# Properties predicted by machine learning for known or invented materials (not calculations)

Within ML-r²SCAN, Mo2AlSi3 in P4mm is found to have an ε″(633 nm) of 9.3.
Within ML-r²SCAN+rVV10 shifted to the HSE06 gap, RbBeP in #62 is found to have an optical absorption edge at 1 μm⁻¹ (direct transitions only) of 3.02 eV.